As$_4$Mn$_3$Zr (Pma2, #28); ML-DFT-r2SCAN; G 46.6 GPa
TeAcS3 (Pnma); ML-DFT-r2SCAN; G 20.4 GPa
As$_4$Be$_8$KPd$_{12}$Zn (Pmmm, #47); ML-DFT-r2SCAN; G 34.9 GPa
BaNiSe$_{10}$Y$_{12}$ (C2/m, #12); ML-DFT-r2SCAN; G 40.3 GPa
CuBeGa3As4 (P1); ML-DFT-r2SCAN; G 49 GPa
KHTeOF4 (P21); ML-DFT-r2SCAN; G 9.3 GPa
Ca3Fe2Ge3 (Cmcm); ML-DFT-PBEsol; G 42.3 GPa
Cd$_4$Mn$_5$Nb (P4/mmm, #123); ML-DFT-r2SCAN; G 35.3 GPa